Estimates, from a fitted model

For each compound: ML-estimated elastic stiffness constant C11 [GPa]; ML-estimated Knoop hardness [GPa]
Mg-Al compound MgAl2: 99 1.88
CBr3 (space group P63/mcm): 11.0 0.75
Fe2.925Ca0.081Mg0.0635Be0.0055Al1.9Si3O12: 304 13.8
YNi2B2Be (space group I4/mmm): 287 14.3
Al0.9Y0.1N: 317 17.0
CdBaF4 (cadmium barium fluoride): 119 1.41
Zr2Fe2SiO8: 253 9.3
Ce3In0.9B0.1O0.87: 122 3.22
Y3Sb5O12: 101 4.69
Cu1.7Rb0.1Se (copper rubidium selenide): 89 1.08
Yb2Ge2S7: 85 3.07
TbAl9Co4Si6 (terbium aluminum cobalt silicide): 240 9.4
EuTi0.94Nb0.06O3: 317 10.1
Cs5Sb3Cl14: 23.1 0.66
Ti-Ni compound Ti1.63Ni0.37: 166 3.91
K2BaS2O8 (space group R-3m, #166): 73 1.62
YB2Mn2C: 329 12.9
CsTaO3 (cesium tantalum oxide) (space group R3c, #161): 188 5.8
TlCoO3: 268 7.9
GaAsS4: 42.1 2.20
Ti-V compound Ti0.48V0.52: 150 3.08
ZrBr2.35Cu0.75: 63 2.11
Bi6O12S (space group R-3, #148): 85 2.68
Ti3Ge (space group Pm-3n): 220 9.2
Nb3PSe3F30: 19.9 1.70
V-Ru compound V0.98Ru1.02: 335 2.99
Ba2As2O7: 89 3.14
Cr0.7Al1.3O3 (space group R-3c): 413 20.3
Mg3Al4Ga2Si7O26: 235 11.4
KCoCl3: 38.1 0.91
Ce-Cd-Ru compound CeCdRu4: 212 4.40
Nb-Mo compound Nb0.8Mo0.2: 274 2.33